A fitted model's guesses for materials that may not exist (not simulated directly):

With ML-r2SCAN+rVV10, we obtain for amorphous aluminum silicon lanthanum oxynitride (Si/(Al+Si+La) = 0.37, La/(Al+Si+La) = 0.17, N/(N+O) = 0.5) (remark: a learned potential made the glass) an E_form of -2.2 eV atom⁻¹.
Calculations on ordered GaTe₀.₅S₀.₅(112̄0) surface [P6₃mc] with ML-r2SCAN meta-GGA yield an ionization potential of 5.4 eV.
Calculations on ThPd₂Fe₂ [I4/mmm] with ML-r2SCAN meta-GGA (remark: without LO-TO splitting) yield a highest phonon wavenumber at q = 0 (without LO–TO splitting) of 246 cm-1.
With ML-r2SCAN+rVV10, we obtain for MgPtBi₂ [P4/nmm] a Drude plasma energy ħΩ_p of 5.6 eV.
With ML-RPBE, we obtain for CeFe₄Al₈(107) surface [I4/mmm] a RPBE adsorption energy of H of -0.5 eV.
With ML-r2SCAN+rVV10 with HSE06 band edges, we obtain for interstitial Li (Liᵢ) in platinum disulfide [R3̄m] (at the chemical potential limit most favorable to the defect) (remark: further charges may be stable) a midgap formation energy of 0.4 eV.
With ML-r2SCAN meta-GGA, we obtain for amorphous SiO₂/HfO₂ with a dipole layer of U oxide (3.6×10¹⁴ cations/cm²) (remark: a learned potential made the glass; this method failed a lab check; the HfO2 is largely crystalline) a ΔV_T of -0.26 V.
Calculations on amorphous Sr₀.₅₆Si₀.₄₄O₁.₄₄ with an ML model of a learned potential yield a mass density of 3.7 g/cc.
Calculations on Ti₄TeB₆ [P6̄m2] with ML-r2SCAN meta-GGA yield a bulk resistivity at room temperature of 17 μΩ cm.
Calculations on Ta₂MnAl₃(011) surface [Cmcm] with ML-r2SCAN meta-GGA yield an electron work function of 4.3 eV.
With ML-HSE06 hybrid DFT, we obtain for Gd2NiO4 [Cmce] an optical permittivity ε_opt of 4.5.
With ML-HSE06 with spin–orbit coupling, we obtain for InₓAl₁₋ₓSb (x = 0.25)/In₀.₁₈₇₅Al₀.₆₂₅Ga₀.₁₈₇₅As₀.₁₈₇₅Sb₀.₈₁₂₅ (substrate: In₀.₈₁₂₅Ga₀.₁₈₇₅As(001)) (remark: this method failed a lab check) a conduction band offset ΔE_c (positive if lower in In₀.₂₅Al₀.₇₅Sb) of 0.1 eV.